These calculated values have been blurred a little, so none is exact

approximate HSE06 gives a complex of N on the O sublattice and a vacant O site at nearest-neighbour separation in ZrSiO4 [I41/amd] (remark: N_O–v_O(+1) has rearranged away from the named sites) a E(+1/-1) − E_VBM of 3.79 eV. approximate r2SCAN predicts that diffusing B interstitials in bcc W has a rate-limiting migration barrier (in all three dimensions) of 1.69 eV.